| compound | space group | functional | result |
|---|---|---|---|
| Gd17GaO27 | P3 | ML-r²SCAN | magnetization 0.03 T |
| Ta4Nb5Mo | P4/mmm | ML-r²SCAN | average speed of sound 2.2 km s⁻¹ |